Values estimated by a neural network (not first-principles results)

1. δ-Ni₂Si (001)/PbFCl-type LaSF (001): ML-r2SCAN+rVV10 (remark: this method failed a lab check) work of separation W_sep 1.37 J/m2
2. trigonal V₂MnSrRb₂O₈ (0001) (space group P3̄, no. 147): ML-r2SCAN+U surface energy 0.42 J/m2
3. amorphous As26Sb8In11Se55: ML-r2SCAN meta-GGA (remark: a learned potential made the glass) ε(0) 17.6
4. stack with a mixed oxide of europium (50%) and lutetium (50%) between amorphous SiO₂ and amorphous HfO₂ at a coverage of 3.6×10¹⁴ cations/cm²: ML-r2SCAN meta-GGA (remark: a learned potential made the glass; this method failed a lab check; the HfO2 is largely crystalline) ΔVth -0.353 V
5. In0.5625Al0.4375As0.125P0.875/Cd0.125Mg0.875Se on In0.75Al0.25As(001): ML-HSE06 + SOC (remark: this method failed a lab check) conduction-band edge of Cd₀.₁₂₅Mg₀.₈₇₅Se above that of In₀.₅₆₂₅Al₀.₄₃₇₅As₀.₁₂₅P₀.₈₇₅ 0.12 eV
6. hexagonal CeRbPo₂ (space group P6₃/mmc, no. 194): ML-r2SCAN+rVV10 hole effective mass 6.9 mₑ
7. orthorhombic ZnEuSi (space group Pnma, no. 62), neutral Zn monovacancy, μ_Zn at the Zn-rich limit: ML-r2SCAN meta-GGA formation energy E_f 1.23 eV
8. a-Ge₂₉As₁₄Te₃₅Se₂₂: ML-r2SCAN+rVV10 (remark: a learned potential made the glass) volumetric mass density 4.97 g/cm³
9. triclinic Cu₂AgAsO₄ (space group P1̄, no. 2): ML-r2SCAN+rVV10 plasma frequency ωp 0.86 eV
10. trigonal GeSi₂N₄ (space group P3̄, no. 147), neutral N monovacancy, μ_N at the N-rich limit: ML-r2SCAN meta-GGA formation energy E_f 4.51 eV
11. In0.5Ga0.5As/In0.25Al0.75P on InP(001): ML-HSE06 + SOC (remark: this method failed a lab check) valence-band edge of In₀.₅Ga₀.₅As above that of In₀.₂₅Al₀.₇₅P 0.55 eV
12. monoclinic ZnPd₃Cu (space group C2/c, no. 15): ML-r2SCAN meta-GGA estimated bandgap energy 0.00 eV
13. tetragonal Ba₂TiSi₂O₈ (110)/cubic Xe (111) junction: ML-r2SCAN+rVV10 with HSE06 band edges valence-band edge of Ba₂TiSi₂O₈ above that of Xe 0.55 eV
14. tetragonal Be₄O₃Se (space group P4̄m2, no. 115), Be monovacancy, under the most favorable growth conditions for the defect: ML-r2SCAN with HSE06 band edges (remark: further charges may be stable) formation energy ΔEf with the Fermi level at the center of the bandgap 0.15 eV
15. GeAsS (space group P2/m), at 300 K: ML-r2SCAN+rVV10 κL (isotopically pure) 8.5 W m-1 K-1
16. orthorhombic Al₃NiMg (space group Pnma, no. 62): ML-r2SCAN meta-GGA (remark: without LO-TO splitting) ω_max(Γ) 384 cm⁻¹
17. LaScO₃/LaLuO₃ heterojunction, pseudomorphic on LaGaO₃(001): an ML model of a dielectric-dependent hybrid + SOC (remark: this method failed a lab check) valence-band edge of LaScO₃ above that of LaLuO₃ -0.42 eV
18. amorphous Fe41La34Pb25 oxide: ML-r2SCAN+rVV10 (remark: a learned potential made the glass) formation energy relative to the pure elements -2.52 eV/atom
19. monoclinic USr₂Cu₃Se₆ (space group C2/m, no. 12): ML-r2SCAN+rVV10 enthalpy of formation -1.24 eV/atom
20. tetragonal Mo₂SnCuCaF₁₄ (space group P4₂nm, no. 102): ML-r2SCAN+U electron effective mass m* 6.5 mₑ
21. P-6m2 NbN(10-10) on C2/c LiTa3O8(010): ML-r2SCAN+rVV10 with HSE06 band edges (remark: this method failed a lab check) n-SBH 1.64 eV
22. trigonal SnSeS (112̄0) (space group P3m1, no. 156): ML-RPBE energy of adsorption of OH (GGA-RPBE) 0.75 eV
23. trigonal ZrRhTe₄ (space group P3̄m1, no. 164): ML-r2SCAN+rVV10 enthalpy of formation -0.68 eV/atom
24. orthorhombic LiAt·H₂O (space group Pmma, no. 51): ML-HSE06 hybrid DFT estimated bandgap energy 3.68 eV
25. tetragonal Cu₂NiO₂ (space group I4₁/amd, no. 141): ML-r2SCAN meta-GGA electron effective mass m* 1.06 mₑ
26. triclinic Y₄SiSn₄Mo₉Pd₂ (space group P1, no. 1): ML-r2SCAN meta-GGA plasma frequency ωp 1.78 eV
27. monoclinic Hf₅BaO₁₁ (space group P2₁/c, no. 14): ML-r2SCANh high-frequency dielectric constant ε∞ 3.95
28. bilayer CoPTe3: ML-r2SCAN+rVV10 (remark: this method failed a lab check) ideal work of separation 0.348 J/m2
29. rhombohedral SnMgTlCsO₄ (space group R3, no. 146): ML-HSE06 hybrid DFT estimated bandgap energy 4.03 eV
30. monoclinic MoNa₆P₄ (space group C2, no. 5): ML-r2SCAN meta-GGA incompressibility 29.1 GPa
31. Bi6PtO12 (space group R-3): ML-HSE06 hybrid DFT estimated bandgap energy 0.04 eV
32. NbSe₂/single-layer TiS₃ junction: ML-r2SCAN+rVV10 unrelaxed work of separation W_sep 0.29 J/m2